compound  symmetry  method  result
Mn7AuN2  P4/mmm  ML-r2SCAN meta-GGA  reflectance at a wavelength of 633 nm 46.7 %
CaPd3Bi2  C2/m  ML-r2SCAN meta-GGA  reflectance at a wavelength of 450 nm 45.6 %